Surrogate-model predictions

We ran estimated r²SCAN+rVV10 on B1 neodymium monotelluride (100) covered by monoclinic Pt5Se4(001) and found that its interface separation energy is 1.6 J/m².
We ran estimated r²SCAN+rVV10 on chalcopyrite silver indium telluride (001) covered by cubic BaMoO3(100) (remark: this method failed a lab check: work of separation) and found that its interface separation energy is 0.9 J/m².
When trigonal magnesium bromide (0001) covered by monoclinic bismuth disulfide (10-1) is calculated with estimated r²SCAN+rVV10, the interface separation energy is 0.2 J/m².
We ran estimated r²SCAN+rVV10 on tetragonal Ba2ZnN2(110) covered by orthorhombic Pd2B(110) (remark: this method failed a lab check: work of separation) and found that its interface separation energy is 1.5 J/m².
When F-43m BP(111)A on P63/mmc LiO(0001) is calculated with estimated r²SCAN+rVV10, the interface separation energy is 1.5 J/m².
When Os(0001) on HfO2(001) (baddeleyite structure) is calculated with estimated r²SCAN+rVV10 (remark: this method failed a lab check: a work of adhesion's change between two substrates), the work of interfacial separation per unit area is 1.6 J/m².
When orthorhombic antimony trisulfide (100) covered by L12 NbRh3(100) is calculated with estimated r²SCAN+rVV10 (remark: this method failed a lab check: work of separation), the interface separation energy is 2.1 J/m².
We ran estimated r²SCAN+rVV10 on tetragonal barium titanate (100) covered by orthorhombic strontium pyroniobate (010) and found that its interface separation energy is 1.4 J/m².
We ran estimated r²SCAN+rVV10 on wolframite-type zinc tungstate (010) covered by silica(001) (I-42d) and found that its interface separation energy is 1.8 J/m².
We ran estimated r²SCAN+rVV10 on tetragonal Zr3GeO8(001) covered by rhombohedral PdCoO2(01-15) (remark: this method failed a lab check: work of separation) and found that its interface separation energy is 1.7 J/m².
When cubic rhodium silicide (110) covered by hexagonal NbAu2(11-20) is calculated with estimated r²SCAN+rVV10, the interface separation energy is 3.4 J/m².
When P63/mmc Hf2S(0001) on R-3m NaYS2(10-14) is calculated with estimated r²SCAN+rVV10 (remark: this method failed a lab check: work of separation), the interface separation energy is 1.3 J/m².
When cubic silicon(111) covered by monoclinic tantalum diantimonide (001) is calculated with estimated r²SCAN+rVV10 (remark: this method failed a lab check: work of separation), the interface separation energy is 3.1 J/m².
We ran estimated r²SCAN+rVV10 on monoclinic hafnium triselenide (001) covered by hexagonal copper scandium oxide (11-20) and found that its interface separation energy is 0.5 J/m².
When Pm-3m MgAg(110) on P21/m V2O5(001) is calculated with estimated r²SCAN+rVV10 (remark: this method failed a lab check: work of separation), the interface separation energy is 2.1 J/m².
We ran estimated r²SCAN+rVV10 on Pm-3m NiAl(110) on P4/mmm MnIr(110) and found that its interface separation energy is 4.1 J/m².